According to ML-r²SCAN+rVV10, triclinic Hg8H8Cu3Na2O16 (P1, no. 1) has a valence-band separation Ev1 − Ev2 within the VBM spin channel of 0.200 eV.

At the ML-r²SCAN+rVV10 and r²SCAN level, orthorhombic NaErSe2 (P212121, no. 19) shows a hole polaron coupling constant (Froehlich alpha) of 2.12.